Bi(0001) on Sr-ended SrHfO3(010) (orthorhombic perovskite structure)
functional: ML-r2SCAN+rVV10 with HSE06 band edges
n-type Schottky barrier: 3.57 eV

MgO(001)–Tl(0001) interface
functional: ML-r2SCAN+rVV10 with HSE06 band edges
n-type Schottky barrier: 3.42 eV

SrSnO3(001)–Tl(0001) interface
functional: ML-r2SCAN+rVV10 with HSE06 band edges
n-type Schottky barrier: 0.29 eV

YF3(001)–Sn(100) interface
functional: ML-r2SCAN+rVV10 with HSE06 band edges
n-type Schottky barrier: 4.36 eV

Rh(111) on Y2SiO5(−111) (X2 oxyorthosilicate structure)
functional: ML-r2SCAN+rVV10 with HSE06 band edges
n-type Schottky barrier: 3.38 eV

baddeleyite-type HfO2(−111)–Re(0001) interface
functional: ML-r2SCAN+rVV10 with HSE06 band edges
n-type Schottky barrier: 2.03 eV

LaAlO3(10−10)–Ga(010) interface
functional: ML-r2SCAN+rVV10 with HSE06 band edges
n-type Schottky barrier: 1.72 eV

SnO2(101)–Rh(001) interface
functional: ML-r2SCAN+rVV10 with HSE06 band edges
n-type Schottky barrier: 0.27 eV

Cu(001) on CaTiO3(001) (orthorhombic perovskite structure)
functional: ML-r2SCAN+rVV10 with HSE06 band edges
n-type Schottky barrier: 0.22 eV

Os(0001) on Si2N2O(110) (sinoite structure)
functional: ML-r2SCAN+rVV10 with HSE06 band edges
n-type Schottky barrier: 4.31 eV

LaInO3(010)–TiN(001) interface
functional: ML-r2SCAN+rVV10 with HSE06 band edges
n-type Schottky barrier: 1.00 eV

quartz-type SiO2(0001)–Ti(0001) interface
functional: ML-r2SCAN+rVV10 with HSE06 band edges
n-type Schottky barrier: 2.12 eV

BeAl2O4(101)–Cd(0001) interface
functional: ML-r2SCAN+rVV10 with HSE06 band edges
n-type Schottky barrier: 4.30 eV

LaGaO3(010)–Pd(111) interface
functional: ML-r2SCAN+rVV10 with HSE06 band edges
n-type Schottky barrier: 3.40 eV

Sr-terminated SrSnO3(010)–Pt3Sn(111) interface
functional: ML-r2SCAN+rVV10 with HSE06 band edges
n-type Schottky barrier: 0.94 eV

bixbyite-type In2O3(110)–Nb(110) interface
functional: ML-r2SCAN+rVV10 with HSE06 band edges
n-type Schottky barrier: -0.58 eV

Cd(0001) on CaO(001) (rock salt structure)
functional: ML-r2SCAN+rVV10 with HSE06 band edges
n-type Schottky barrier: 2.73 eV

MgF2(101)–CuPd(110) interface
functional: ML-r2SCAN+rVV10 with HSE06 band edges
n-type Schottky barrier: 3.60 eV

Y(0001) on BeO(10−10) (wurtzite structure)
functional: ML-r2SCAN+rVV10 with HSE06 band edges
n-type Schottky barrier: 4.17 eV

Cd(0001) on LaGaO3(010) (orthorhombic perovskite structure)
functional: ML-r2SCAN+rVV10 with HSE06 band edges
n-type Schottky barrier: 2.43 eV

KCl(001)–Ta(110) interface
functional: ML-r2SCAN+rVV10 with HSE06 band edges
n-type Schottky barrier: 1.86 eV

ZnAl2O4(001)–Sb(0001) interface
functional: ML-r2SCAN+rVV10 with HSE06 band edges
n-type Schottky barrier: 2.97 eV

Re(0001) on BeAl2O4(101) (olivine structure)
functional: ML-r2SCAN+rVV10 with HSE06 band edges
n-type Schottky barrier: 4.55 eV

Li-terminated LiAlO2(101)–Li(110) interface
functional: ML-r2SCAN+rVV10 with HSE06 band edges
n-type Schottky barrier: 1.06 eV

Li2O(110)–Ag(001) interface
functional: ML-r2SCAN+rVV10 with HSE06 band edges
n-type Schottky barrier: 3.79 eV

YAlO3(001)–TiAl(101) interface
functional: ML-r2SCAN+rVV10 with HSE06 band edges
n-type Schottky barrier: 2.85 eV

LiTaO3(11−20)–Na(110) interface
functional: ML-r2SCAN+rVV10 with HSE06 band edges
n-type Schottky barrier: 0.43 eV

TeO2(101)–W(110) interface
functional: ML-r2SCAN+rVV10 with HSE06 band edges
n-type Schottky barrier: 1.86 eV

Sc(0001) on LaGaO3(120) (orthorhombic perovskite structure)
functional: ML-r2SCAN+rVV10 with HSE06 band edges
n-type Schottky barrier: 1.45 eV

ZnO(11−20)–Re(0001) interface
functional: ML-r2SCAN+rVV10 with HSE06 band edges
n-type Schottky barrier: -0.01 eV

TiN(001) on SrO-ended SrTiO3(001) (cubic perovskite structure)
functional: ML-r2SCAN+rVV10 with HSE06 band edges
n-type Schottky barrier: 0.08 eV

Mo(110) on LaInO3(100) (orthorhombic perovskite structure)
functional: ML-r2SCAN+rVV10 with HSE06 band edges
n-type Schottky barrier: 0.76 eV